glassy gallium-germanium-arsenic-sulfur (11 at.% Ga, 7 at.% Ge, 24 at.% As and 58 at.% S) | an ML model of a learned potential | density 3.11 g/cm³
glassy Si-La-Mg-O (cation ratio Si:La:Mg = 49:35:16) | an ML model of a learned potential | density 4.09 g/cm³
glassy silicon-antimony-tellurium-selenium (25 at.% Si, 22 at.% Sb, 7 at.% Te and 46 at.% Se) | an ML model of a learned potential | density 4.02 g/cm³
glassy Al-Ta-Ge-O (cation ratio Al:Ta:Ge = 72:20:8) | an ML model of a learned potential | density 4.29 g/cm³
glassy Al-Si-Sc-O (cation ratio Al:Si:Sc = 42:40:18) | an ML model of a learned potential | density 2.72 g/cm³
glassy Mg-Y-Sc-O (cation ratio Mg:Y:Sc = 40:32:28) | an ML model of a learned potential | density 4.08 g/cm³
glassy Mg-Al-Si-Y-O (cation ratio Mg:Al:Si:Y = 44:29:24:3) | an ML model of a learned potential | density 2.86 g/cm³
glassy Al-La-Y-Ti-O (cation ratio Al:La:Y:Ti = 52:35:8:5) | an ML model of a learned potential | density 4.52 g/cm³